Estimates for ideal, clean interfaces

When Co$_2$AlSi$_2$(11$\bar{2}$0) grown on VB$_2$(10$\bar{1}$2) is calculated with estimated r2SCAN+rVV10, the ideal work of separation is 3.54 J m-2.

When Bi$_2$O$_2$Se(101) grown on Zn$_2$SnO$_4$(001) [spinel (100)] is calculated with estimated r2SCAN+rVV10, the ideal work of separation is 1.09 J m-2.

We ran estimated r2SCAN+rVV10 on cubic SrZrO$_3$(110) grown on Bi$_2$MgO$_6$(110) and found that its ideal work of separation is 1.79 J m-2.

We ran estimated r2SCAN+rVV10 on P63/mmc Pt2Si3(0001) on I41md TaAs(001) and found that its ideal work of separation is 4.05 J m-2.

When VIr$_3$(110) grown on Sb(0001) is calculated with estimated r2SCAN+rVV10, the ideal work of separation is 2.65 J m-2.

When cubic CsPbBr$_3$(100) grown on orthorhombic BaTiO$_3$(010) is calculated with estimated r2SCAN+rVV10, the ideal work of separation is 0.73 J m-2.

We ran estimated r2SCAN+rVV10 on Tc(0001) grown on Li$_3$Sb(100) (remark: this method failed a lab check: work of separation) and found that its ideal work of separation is 1.9 J m-2.

We ran estimated r2SCAN+rVV10 on Fm-3m Pt(111) on Fm-3m Al(110) and found that its ideal work of separation is 4.59 J m-2.